ML estimates for known or invented materials:

crystal, method, remark, threshold shift [V]
amorphous SiO2/HfO2 with an oxide layer of 75% Ag and 25% Lu, ML-r²SCAN, a learned potential made the glass; this method failed a lab check; the HfO2 is largely crystalline, -0.870